README: all listed values are machine-learned estimates of what the stated method would give and should not be cited as calculations or measurements. Some random noise has been added.

In ML-predicted hybrid DFT (HSE06), the incremental binding energy (separate cluster and interstitial minus the combined complex, all neutral) associated with the defect in diamond-cubic Ge (Fd-3m) made by adding interstitial cobalt to a vacancy whose nearest neighbours include four Mg is about 1.7 eV.
The ML-predicted hybrid DFT (HSE06) number for the binding energy (positive if they attract) (between neutral defects) of the N-Na pair (N_Si–Na_Ge) in zincblende SiGe (F-43m, chemically ordered alloy) is 2.8 eV.
Property: attachment energy (one extra neutral interstitial joining a neutral cluster, positive if bound); system: the vacancy-dopant cluster As4V in diamond cubic Si (Fd$\bar{3}$m) after capturing an interstitial titanium atom; ML-predicted hybrid DFT (HSE06) value: about 1.4 eV.
For the AlV complex in Si-I with the Na_i defect attached (remark: all defects neutral), ML-predicted hybrid DFT (HSE06) gives the interstitial-to-cluster binding energy as 1.5 eV.
The ML-predicted hybrid DFT (HSE06) prediction for the binding energy of the added interstitial of the Mg3V cluster in diamond-cubic Ge (Fd-3m) after capturing a single lithium interstitial (remark: all defects neutral) is about 1.38 eV.
Evaluating the E<sub>bind</sub> (positive if bound) for neutral defects for Nb at a substitutional site complexed with Be at a substitutional site in diamond-cubic germanium with ML-predicted hybrid DFT (HSE06) gives 1.0 eV.
Going by ML-predicted hybrid DFT (HSE06), the interstitial detachment energy (cost of moving the added interstitial far from the cluster, all species neutral) for Si-I containing a single gold interstitial attached to the CV complex should be 5.54 eV.
Checked the ML-predicted hybrid DFT (HSE06) E_bind (energy released on pairing) for neutral defects for Mg on Si's site next to Sn on Si's site in zinc-blende SiGe (F-43m, an ordered alloy) and got 0.6 eV.
This section concerns an extra tantalum atom between lattice sites held at a cluster of three Te substituted next to a vacancy in Si-I (remark: all defects neutral), whose interstitial trapping energy in ML-predicted hybrid DFT (HSE06) is 1.3 eV.
The entry for a vacancy whose nearest neighbours include three Be and one B in diamond-cubic Ge (Fd-3m) records the ML-predicted hybrid DFT (HSE06) total complex binding energy (summed formation energies of the neutral constituents minus that of the neutral cluster) as 2.17 eV.
Density functional theory with ML-predicted hybrid DFT (HSE06) puts the binding energy (positive if they attract) (between neutral defects) for a defect pair of a Sc interstitial and a Mn interstitial (Sc_i–Mn_i) in diamond cubic silicon at 1.1 eV.
Based on ML-predicted hybrid DFT (HSE06), the pair binding energy (neutral defects, positive = bound) for a pair made of a F dopant on a Si site and a Nb dopant on a Si site in zinc-blende Si0.5Ge0.5 (an ordered alloy) is estimated at 2.01 eV.
Note that the ML-predicted hybrid DFT (HSE06) binding energy (positive if they attract) (between neutral defects) for Sr on Si's site next to interstitial Mn in zinc-blende SiGe (F-43m, an ordered alloy) is 2.3 eV.
In this work, the binding energy (positive if they attract) (between neutral defects) for the (Zr_Si–Ca_Ge) defect complex in zincblende SiGe (atomically ordered alloy) at the ML-predicted hybrid DFT (HSE06) level is 2.5 eV.
